Predictions of a model fitted to DFT:

ML-r²SCAN run on rhombohedral intermetallic NaCu2Ga (R-3m, No. 166) finished: plasma energy = 6.95 eV
ML-r²SCAN run on orthorhombic intermetallic Ba2CuAl (Amm2, No. 38) finished: plasma energy = 2.54 eV